Machine-learning estimates, not calculations

Within ML-predicted HSE06, a vacancy on the Zr sublattice in the first coordination shell of the O vacancy in monoclinic ZrO2 (remark: shallow levels aren't counted) is found to have a transition level for +2/+1 relative to the VBM of 1.17 eV.

Within ML-HSE06, the first-neighbour pair formed by a single Be atom replacing Si and the O interstitial in 3C-SiC (remark: shallow levels aren't counted) is found to have a transition level above valence band (+1/0) of 0.24 eV.

Within estimated HSE06, the first-neighbour pair formed by a single Ta atom replacing Hf and the Cd-on-Hf substitution in monoclinic HfO2 (remark: shallow levels aren't counted) is found to have a 0/-1 level relative to the VBM of 0.93 eV.

Within ML-HSE06, Cd at a site normally held by Ga and a single In atom replacing Ga on neighbouring sites in β-Ga2O3 (remark: shallow levels aren't counted) is found to have a 0/-1 level relative to the VBM of 0.94 eV.